Surrogate-model predictions

* Ba2PdF6 (100)/Sr3Ti2O7 (001) junction: ML-r2SCAN+rVV10 work of separation (WoS) 0.81 J/m^2
* IrGe (001)/ZrGe2 (010) junction: ML-r2SCAN+rVV10 work of separation (WoS) 2.9 J/m^2